A machine-learned model estimated all of the following values to approximate the stated functional; they are not calculations or measurements. Some random noise has been added.

Q: What is the ML-r²SCAN interface segregation energy for Ag at an interstitial site in the interfacial region of La (fcc)/SiGe(110) (remark: an idealized interface)? A: -2.5 eV.
The short answer is that the ML-HSE interstitial trapping energy (energy before capture minus energy after, neutral charge states throughout) for germanium containing C at an interstitial site attached to a single B4V defect is 3.6 eV.
For the binding energy (positive = bound) for neutral defects of the cobalt-sodium pair (Co_i–Na_Be) in bromellite (BeO), ML-HSE yields about 7.7 eV.
For B on Al's site next to In on La's site in rhombohedral LaAlO3 (R-3c), the pairing energy (> 0 is attractive) for neutral pair from neutral constituents expected from ML-HSE is 0.3 eV.
For the Au(111)/Si-terminated La2SiO5(010) junction incorporating S at 2/3 monolayer coverage (remark: not checked against measurements), we find the ML-r²SCAN relaxed interfacial work of separation to be about 0.0 J m⁻².
Using ML-HSE, we find that the binding energy (positive if they attract) (between neutral defects) for Nb on Ge's site next to interstitial Al in zinc-blende SiGe (F-43m, an ordered alloy) is about 3.2 eV.
Our ML-r2SCAN+rVV10 estimate of the relaxed interfacial work of separation for TiAl(101) on Ta2C(01-12) with N at a dose of 8.8e14 cm^-2 trapped beneath the film (remark: this method has passed no lab check, and failed one on pairs that react) is 3.1 J m⁻².
For reference, the ML-HSE pair binding energy (> 0 is attractive) for neutral defects for Bi on Ga's site next to O on As's site in zinc-blende GaAs (F-43m) is 2.2 eV.
Density functional theory with ML-HSE puts the binding energy (positive if they attract) (between neutral defects) for the Sn–Fe complex (Sn_Ge–Fe_Ge) in α-Ge at 0.33 eV.
